Surrogate-model predictions

ZnTe (F-43m), vanadium migration by the interstitial mechanism, zinc-blende, charge +2 / estimated DFT-HSE06 / migration barrier 1.33 eV
CdTe (F-43m), W hopping via vacancies, zinc-blende, on Cd's site, paired with a vacancy of Cd, charge -1 / ML-estimated r2SCAN / rate-limiting migration barrier 1.61 eV
InP, Cd on the In site paired with a In vacancy, q = -4, zinc-blende / ML-predicted r2SCAN / migration barrier 1.84 eV
HfO2 (P21/c), N on interstitial sites, q = -3, monoclinic / ML-estimated HSE06 / migration barrier 2.34 eV
LaAlO3 (R-3c), Mn_int with charge +2, rhombohedral / ML-estimated r2SCAN / kinetic barrier to long-range diffusion 1.67 eV
Y2O3, mobile interstitial W [+4], bixbyite / ML-r2SCAN / migration barrier 2.08 eV
SiC, Ti(Si) diffusing via V(Si), q = +1, 4H / ML-predicted r2SCAN / activation energy for migration 5.68 eV
bulk 2H-WS2, Cr(i), q = +2 / ML-predicted r2SCAN / hopping barrier for long-range diffusion 1 eV
Al (Fm-3m), O migration by the interstitial mechanism, fcc / ML-r2SCAN / migration enthalpy 0.94 eV
GaSb (F-43m), migration of interstitial W, zinc-blende, charge 0 / ML-r2SCAN / kinetic barrier to long-range diffusion 1.01 eV
zinc-blende ZnS, Hf in interstitial configuration in the +2 charge state / estimated r2SCAN / migration barrier 1.35 eV
InGaAs2, interstitially diffusing Pt in the 0 charge state, ordered zinc-blende / surrogate HSE06 / diffusion barrier 0.51 eV
garnet Y3Al5O12, Sn_int carrying total charge +2 / estimated r2SCAN / migration barrier 1.17 eV
ZnSe (F-43m), Te_i^+1, zinc-blende / estimated r2SCAN / migration barrier 0.72 eV
Ga2O3 (C2/m), In migration by the interstitial mechanism, β-phase, charge +1 / estimated HSE06 / activation energy for migration 0.88 eV
SnO (P4/nmm), Co_int^+2, tetragonal / ML-estimated HSE06 / migration barrier 0.65 eV
BeO (P63mc), Sr on Be moving with a neighbouring V_Be carrying total charge -2, wurtzite / estimated r2SCAN / migration barrier 2.42 eV
W, Ca substituting W and migrating via a W vacancy, bcc / ML-r2SCAN / rate-limiting migration barrier 2.07 eV
Ge, diffusing Bi interstitials, q = -1, diamond-cubic / ML-predicted r2SCAN / activation energy for migration 1.24 eV
AlAs (F-43m), migration of interstitial Pd, zinc-blende, charge +2 / ML-HSE06 / migration barrier 0.77 eV
Al2O3 (C2/m), Si on the O site paired with a O vacancy with charge 0, θ-phase / surrogate r2SCAN / migration energy 3.29 eV
GaP (F-43m), F_P with a neighbouring V_P with charge +1, zinc-blende / surrogate r2SCAN / migration barrier 2.62 eV
YOF, mobile interstitial Sn carrying total charge +4, rhombohedral / surrogate r2SCAN / migration barrier 2.44 eV
Si, Lu_i in the +3 charge state, diamond-cubic / ML-estimated HSE06 / migration enthalpy 1.42 eV